# Neural-network predictions for possibly hypothetical materials (not first-principles results)

With an ML model of a dielectric-dependent hybrid with spin–orbit coupling, we obtain for the CaSn0.25Ti0.75O3/PbSn0.25Ti0.75O3 interface grown on Ba0.5Sr0.5TiO3(001) (remark: this method failed a lab check) a conduction band offset E_c(PbSn0.25Ti0.75O3) − E_c(CaSn0.25Ti0.75O3) of -0.35 eV.

Calculations on the rubidium sodium vanadium sulfide Rb2NaVS4 [Fddd] with ML-r²SCAN+rVV10 yield a m_h* of 2.20 m₀.

With ML-r²SCAN with hybrid band edges, we obtain for Zr0.7Ti0.3O1.45N0.36 on top of gallium nitride (remark: a learned potential made the glass; this method failed a lab check) a conduction band offset E_c(Zr0.7Ti0.3O1.45N0.36) − E_c(GaN) of 0.56 eV.

Calculations on the nickel aluminum chromium sulfide NiAlCr4S8 [F-43m] (at a temperature of 300 K) with ML-r²SCAN yield a lattice thermal conductivity without isotope scattering of 14.8 W/(m·K).

Calculations on ditungsten carbide (010) on top of LiGa(100) with ML-r²SCAN+rVV10 (remark: this method failed a lab check) yield a work of separation W_sep of 3.25 J/m^2.

Calculations on Cs4Ba7RaNb12O40 [P-1] (temperature: 300) with ML-r²SCAN yield a direction-averaged phonon thermal conductivity of the isotopically pure crystal at 300 K from the Boltzmann transport equation with r2SCAN of 1.42 W/(m·K).

Calculations on Ta2PF13 [Amm2] with ML-r²SCAN+rVV10 yield a conduction-band effective mass of 8.5 m₀.

With ML-r²SCAN, we obtain for the (212) surface of W7Rh2Al [P4/mmm] a work function Φ of 4.55 eV.

Calculations on a neutral missing Mo atom in titanium molybdenum arsenide Ti2MoAs5 [Cm] (Mo-rich growth conditions) with ML-r²SCAN yield an E_form of 2.54 eV.

Calculations on Ga at the Zn position in ordered Mg0.125Zn0.875O [P3m1] with ML-HSE06 (remark: further charges may be stable) yield a charge-state transition level (+1/0) referenced to the VBM of 2.80 eV.

With ML-r²SCAN+rVV10 with HSE06 band edges, we obtain for scheelite-structured YLF(101) with a molybdenum(110) overlayer a Schottky barrier height for electrons of 3.72 eV.

Calculations on PrNiScRuO6 [P4/nmm] with ML-r²SCAN+U (remark: 4f levels left out) yield an estimated VBM–CBM gap of 0.21 eV.

Calculations on Fe2Sc3B2N3(213) [I4/mmm] with ML-r²SCAN yield an E_surf of 1.95 J/m^2.

Calculations on glassy In0.47Sn0.45Si0.08Ox with ML-r²SCAN+rVV10 (remark: a learned potential made the glass) yield a formation energy of -1.86 eV/atom.

Calculations on glassy Si0.54Nb0.46 (mass density 2.301 g cm⁻³) with ML-r²SCAN (remark: a learned potential made the glass) yield an ε_s of 17.7.

With ML-HSE06 with spin–orbit coupling, we obtain for In0.1875Al0.8125P/In0.1875Al0.1875Ga0.625As on GaAs(001) (remark: this method failed a lab check) a conduction band offset E_c(In0.1875Al0.1875Ga0.625As) − E_c(In0.1875Al0.8125P) of 0.14 eV.

With ML-r²SCAN, we obtain for TaPd3 on InAlP2(001) a γ_int of 0.49 J/m^2.

With ML-r²SCAN, we obtain for a (001)-oriented surface of strontium silver germanide SrAg2Ge2 [I4/mmm] a work function Φ of 3.67 eV.

Calculations on glassy germanium aluminum oxynitride (Ge0.69Al0.31O1.252N0.395) with ML-r²SCAN (remark: a learned potential made the glass) yield an estimated band gap E_g including band-tail states of 2.88 eV.

With ML-r²SCAN, we obtain for a (100)-oriented surface of potassium copper hafnium sulfide KCuHfS3 [Cmcm] a VBM depth below vacuum of 3.64 eV.

With ML-r²SCAN, we obtain for ordered Al2Mo0.25W0.75O6 [P-1] a high-frequency dielectric constant ε_∞ of 4.34.

Calculations on Ir at the N position in Sr7NbSi2N9 [P2_1/m] with ML-DD-RSH-CAM (remark: further charges may be stable) yield a charge-state transition level (+1/0) referenced to the VBM of 1.39 eV.

Calculations on C at the O position in GaPO4 [P3_121] (in the growth environment that most promotes this defect) with ML-r²SCAN with HSE06 band edges (remark: further charges may be stable) yield a defect formation energy with E_F halfway between the VBM and CBM of 4.62 eV.

With ML-r²SCAN, we obtain for Mg3Al2Zn2Cd2O10 [Ima2] a mean linear CTE at 300 K of 6.2 ×10⁻⁶ K⁻¹.